Rough figures, taken from calculations and perturbed at random.

Property: impurity energy at the interface relative to the Ge interior; system: GaAs on Ge(110) with C incorporated on Ge sites at the interface (incorporated dose: 0.73x10^14 at/cm2); approximate r²SCAN value: about -0.3 eV.
Result for Bi in place of Ge at the interface of GaAs on Ge(110) (1.46×10¹⁴ per cm²), approximate r²SCAN level, impurity energy at the interface relative to the Ge interior: 0.0 eV.
Density functional theory with approximate HSE puts the E(solute at interface) − E(solute in bulk GaAs) for H as an interstitial at the interface of In0.5Ga0.5P on GaAs(001) (1.56×10¹⁴ per cm²) at -0.2 eV.
Density functional theory with approximate r²SCAN puts the E(solute at interface) − E(solute in bulk Si0.5Ge0.5) for Ga in place of Ge or Si at the interface of Si0.5Ge0.5 on Si(110) (1.19×10¹⁴ per cm²) (remark: the alloy is an ordered stand-in) at about 0.1 eV.
As for boron substituted for aluminum or gallium at the interface between Al0.25Ga0.75N and the GaN(0001) substrate (incorporated dose: 2.85x10^14 at/cm2), the E(solute at interface) − E(solute in bulk GaN) with approximate HSE comes out at about -0.1 eV.
The value we adopt for the approximate r²SCAN E(solute at interface) − E(solute in bulk GaAs) of the Al0.5Ga0.5As/GaAs(001) heterostructure with an interfacial As atom replaced by Se (incorporated dose: 1.56x10^14 at/cm2) is about -0.09 eV.
The predicted E(solute at interface) − E(solute in bulk Si0.5Ge0.5) for indium occupying Ge or Si lattice sites at the interface of Si0.5Ge0.5 on (111)-oriented silicon (incorporated dose: 1.95x10^14 at/cm2) (remark: the alloy is an ordered stand-in), using approximate r²SCAN, is about 0.02 eV.
We consider manganese substituted for aluminum or gallium at the interface between Al0.25Ga0.75As and the GaAs(001) substrate (incorporated dose: 1.56x10^14 at/cm2), for which the approximate r²SCAN E(solute at interface) − E(solute in bulk GaAs) is about 0.0 eV.
Note on N in place of Ge or Si at the interface of Si on Si0.75Ge0.25(001) (1.66×10¹⁴ per cm²) (remark: another sort of site lies lower; the alloy is an ordered stand-in; a nearly equal site gives another shift): impurity energy at the interface relative to the Si interior with approximate HSE is about -0.15 eV.
In this work, the impurity energy at the interface relative to the Ge interior for GaAs on Ge(110) with Be incorporated on Ge sites at the interface (incorporated dose: 1.46x10^14 at/cm2) at the approximate HSE level is about -0.04 eV.
The table lists the approximate r²SCAN E(solute at interface) − E(solute in bulk Si0.5Ge0.5) for substitutional Mg on Ge or Si sites at the Si0.5Ge0.5/Ge(001) interface (incorporated dose: 0.78x10^14 at/cm2) (remark: the alloy is an ordered stand-in) as -0.45 eV.
The impurity energy at the interface relative to the Ge interior that approximate r²SCAN assigns to the Ge/Si(110) heterojunction with Na incorporated interstitially at the interface (incorporated dose: 1.59x10^14 at/cm2) is 0.0 eV.
